Machine-learning estimates (not calculations):

Mg5Zn10S6O9 in P1, No. 1
functional: ML-r2SCAN
estimated bandgap energy: 2.32 eV

crystalline Hf3W in contact with amorphous Al2O3
functional: ML-r2SCAN
remark: a learned potential made the glass
unrelaxed W_sep: 4.05 J/m^2

Sc3GaO6 in Cmc21, (010) surface
functional: ML-r2SCAN
ionization potential: 7.04 eV

MgZn2Si2Mo2 in P4mm, No. 99
functional: ML-r2SCAN
ħω_p: 3.10 eV

MgGeP2 in I-42d, Rh on Ge's site
functional: ML-HSE06
remark: further charges may be stable
(+1/0) CTL above the VBM: 0.58 eV

Pr4Ti6SiO20 in P-3c1, No. 165
functional: ML-r2SCANh
ε_s: 54.3

PbTiO3/AgNbO3 heterojunction grown on KTaO3(001)
functional: an ML model of a dielectric-dependent hybrid + SOC
remark: this method failed a lab check
valence-band offset (PbTiO3 minus AgNbO3): 0.29 eV

amorphous Fe52Si48 oxide
functional: ML-r2SCAN with HSE06's shift
remark: a learned potential made the glass; this method failed a lab check
estimated Tauc optical gap: 4.44 eV

Ba12Mg2ZrAs8S4 in I-42m, No. 121, (112) facet
functional: an ML model of the study of adsorption in HSE06+D4 (starting from r2SCAN's structures)
adsorption energy ΔE_H calculated with HSE06+D4: -0.14 eV

P63/mmc MoS2(0001) on P-3m1 Nd2O3(0001)
functional: ML-r2SCAN+rVV10 with HSE06 band edges
remark: 4f levels left out
valence-band offset (MoS2 minus Nd2O3): 1.00 eV

Ca4Ni3O9 in P321
functional: ML-r2SCAN+U
effective mass of electrons: 6.9 m₀

Pd7Au4Hg in P-1, No. 2
functional: ML-r2SCAN
bulk modulus: 163 GPa

Na4AgCrCl8 in Cmmm, No. 65
functional: ML-r2SCAN+U
ΔE_f: -1.68 eV per atom

ZnCN2 in I-4m2, No. 119
functional: ML-r2SCAN
ion-clamped dielectric constant: 3.57

Ti3Mo in contact with amorphous Al2O3
functional: ML-r2SCAN
remark: a learned potential made the glass
unrelaxed W_sep: 3.70 J/m^2

Gd2Zr2O7 pyrochlore, (110) facet
functional: an ML model of the study of adsorption in HSE06 (starting from r2SCAN's structures)
ΔE_ads(OH) at the HSE06 level: -0.28 eV